Estimates, from a fitted model

# ML-estimated fundamental band gap [eV]; ML-estimated average volume per atom [Å³]; ML-estimated bulk modulus K [GPa]
Fe0.17Sb0.1Zr0.9Se2: 0.62 23.6 58
K2MnCl4: 5.0 27.5 22.5
NaTbO2: 5.6 14.04 95
CuSiSe2: 2.3 21.6 60
Y1.93Zn0.07O3: 5.8 14.70 147
NaIn3O5: 3.3 12.48 134
tetragonal Bi0.86Gd0.14AsO4 (I4_1/amd): 3.8 13.81 102
Sr0.75Ba0.25Ta2Bi2O9 (Cmc21): 4.0 13.83 90
Si0.0118Ga0.0472Ge0.926Sn0.015: 0.60 22.7 69
Na0.5Li0.5ZnPS4: 3.2 21.8 29.6
EuSe3Tl4: 0.9 29.3 32.0
Sr2LaTaO6: 4.6 14.90 130
CaLa2S3.94Te0.06: 2.6 23.5 70
orthorhombic MgDy2NiSe5 (Immm): 1.0 22.9 64
Zr1.5Si0.5ON2: 3.2 12.60 191
Sr0.9Ca0.1VP2O8: 2.4 12.27 77
HoV2InO8: 3.2 13.07 129
cubic YP0.6N0.4 (Fm-3m): 1.1 19.54 115
BaGa1.95La0.05SnSe6: 2.1 27.9 33.9
TlInTe3: 0.77 33.8 21.8
NaInO1.95S0.05: 3.7 12.37 102
H2Se3S10: 2.4 22.7 10.0
CdO0.16S0.84: 2.2 23.3 64
Sr3S0.06Se2.94ClO8: 4.5 16.55 50